Task: estimate the ML model of an optimally tuned hybrid with spin-orbit coupling result for TiSn₆W₇S₂₂ (P1, No. 1).
Answer: predicted energy band gap 1.21 eV

Task: estimate the ML-r²SCAN+rVV10 result for monolayer HfSe2 on VTe2.
Answer: unrelaxed work of adhesion 0.27 J/m2

Q: What does ML-r²SCAN+rVV10 give for BaPdS₂(110) (Cmcm, No. 63) (from the bulk band edges)?
A: The VBM depth below vacuum is 3.50 eV.

Task: estimate the ML-PBEsol result for CaCuNiSi2 (P212121).
Answer: predicted energy band gap 0.00 eV

Q: What does ML-r²SCAN+rVV10 give for non-crystalline indium-antimony-tellurium (23 at.% In, 30 at.% Sb and 47 at.% Te) (remark: a learned potential made the glass)?
A: The density (d) is 5.98 g/cm³.

Q: What does ML-r²SCAN give for Ce₃SmMgB₄Au₃ (R-3m, No. 166)?
A: The bulk resistivity at room temperature is 97 uOhm cm.

Task: estimate the ML-r²SCAN result for LaYB₁₂(111) (P4/mmm, No. 123).
Answer: surface energy σ 1.52 J/m2

Task: estimate the ML-r²SCAN result for the amorphous SiO₂/HfO₂ interface with 3.6×10¹⁴ cations per cm² (50% Ge, 50% Sn) added as an oxide layer (remark: a learned potential made the glass; this method failed a lab check; the HfO2 is largely crystalline).
Answer: ΔVth -0.062 V

Q: What does ML-r²SCAN+D3 give for non-crystalline gallium-germanium-selenium-sulfur (4 at.% Ga, 39 at.% Ge, 22 at.% Se and 35 at.% S) (remark: a learned potential made the glass)?
A: The formation energy per atom is -0.24 eV per atom.

Q: What does ML-r²SCAN give for NaBiF₄ (I4₁/a, No. 88)?
A: The electron effective mass m* is 1.79 m_e.

Q: What does ML-r²SCAN+rVV10 give for non-crystalline Te-Ba-Ti-O (cation ratio Te:Ba:Ti = 53:24:23) (remark: a learned potential made the glass)?
A: The density (d) is 5.10 g/cm³.

Task: estimate the ML-r²SCAN result for a neutral N vacancy in La2GaN (Cmcm) (N-rich).
Answer: defect formation enthalpy ΔHf 3.31 eV

Q: What does ML-RPBE give for Sn₂TiO₆(100) (Cmmm, No. 65)?
A: The DFT-RPBE adsorption energy E_ads of N is 2.50 eV.

Q: What does an ML model of the study of a defect (r²SCAN+rVV10, against HSE06's band edges) give for H in an interstitial position in Rb₄Li₆Bi₃Te₂Pt (P-1, No. 2) (remark: further charges may be stable)?
A: The E_f(defect) at EF = (EV + EC)/2 for the most favorable chemical potentials is 1.04 eV.

Q: What does ML-r²SCAN give for La₂Ag₁₇Pt₇Au₈ (R-3m, No. 166)?
A: The bulk modulus K is 128 GPa.

Q: What does ML-r²SCAN give for non-crystalline Si₁₈.₂Y₁₅.₉Sc₄.₆O₄₉.₇N₁₁.₆ (remark: a learned potential made the glass)?
A: The formation energy per atom is -3.00 eV per atom.

Q: What does ML-r²SCAN give for crystalline V3Zn on amorphous ZrO2 (remark: a learned potential made the glass)?
A: The unrelaxed W_sep is 3.63 J/m2.

Q: What does ML-r²SCAN+rVV10 give for P4/nmm BaHfN2(001) on Im-3m W(110) (remark: this method failed a lab check)?
A: The ideal work of separation is 0.90 J/m2.

Q: What does ML-r²SCAN give for crystalline MoAlN₂/a-HfO₂ (remark: a learned potential made the glass)?
A: The unrelaxed W_sep is 2.70 J/m2.

Q: What does ML-r²SCAN with HSE06 band edges give for Zr at the La position in LaSc₃Se₆ (P2₁/m, No. 11) (in the growth limit that most favours this defect) (remark: further charges may be stable)?
A: The defect formation energy at mid-gap is 0.40 eV.

Q: What does ML-r²SCAN give for a neutral O vacancy in Ba8Y4CuW3O24 (P21) (O-rich)?
A: The defect formation enthalpy ΔHf is 3.81 eV.

Task: estimate the ML-r²SCAN result for YRuAl₂ (I4/mmm, No. 139).
Answer: plasma frequency 4.19 eV

Task: estimate the ML-HSE06 result for In₆Ge₃Te₈Se₄ (I4mm, No. 107).
Answer: predicted energy band gap 0.75 eV

Task: estimate the ML-r²SCAN, quasi-harmonic to first order result for Eu₄Si₂₃ (Pm-3n, No. 223).
Answer: average linear CTE at 300 K (r2SCAN) 10.0 ×10⁻⁶ K⁻¹